# Properties predicted by machine learning for real and hypothetical materials (not simulated directly)

Calculations on LaPO3 in R-3m with ML-r2SCAN+rVV10 yield an effective mass of holes in the a–b plane of 3.6 m₀.
With ML-r2SCAN, we obtain for ScNiRhGe<sub>3</sub> in I4/mmm, No. 139 an opaque-surface solar absorptance α<sub>sol</sub> of 43.1 %.
With ML-r2SCAN+rVV10 shifted to the HSE06 gap, we obtain for Sr<sub>16</sub>Ga<sub>8</sub>AsP<sub>7</sub>Se<sub>40</sub> in Cm, No. 8 a photon energy hν at the 10 per micron onset of direct absorption of 3.03 eV.
Calculations on TiCl in P3m1 with ML-r2SCAN+U+rVV10 yield a minimum plasma energy ħω_p of 0.12 eV.
Calculations on CaTi<sub>4</sub>O<sub>10</sub> in Pmm2, No. 25 with ML-r2SCAN+U yield a bulk modulus (K) of 123 GPa.
With ML-r2SCAN+U+rVV10, we obtain for Zr2O3F2 in Cmmm a crystal density of 4.67 g cm⁻³.
With ML-HSE06, we obtain for Al<sub>Zn</sub> in ordered Hg<sub>0.5</sub>Zn<sub>0.5</sub>S in P-4m2, No. 115 (remark: further charges may be stable) a (+1/0) charge transition level below the CBM of 0.01 eV.
Calculations on CuTiCo4 in F-43m with ML-r2SCAN yield an E<sub>coh</sub> with spin-orbit coupling of 4.60 eV/atom.
Calculations on Al(111) on top of Sr-terminated SrHfO<sub>3</sub>(010) (orthorhombic perovskite structure) with ML-r2SCAN+rVV10 (remark: this method failed a lab check) yield an adhesion work (no more than twice the surface energy of the metal) of 0.95 J m-2.
Calculations on amorphous B45H55 at 1.639 g/cm³ with ML-r2SCAN+rVV10 (remark: a learned potential made the glass) yield an average nearest-neighbor bond length of 1.741 Å.
With ML-r2SCAN+rVV10, we obtain for SrY<sub>2</sub>Sb<sub>2</sub> in P4/mbm, No. 127 a spectral width of the indefinite-permittivity range of 0.000 eV.
With ML-r2SCAN with HSE06 band edges, we obtain for TaSn2 on CdZnTe2(110) (remark: this method failed a lab check) a hole Schottky barrier of 0.77 eV.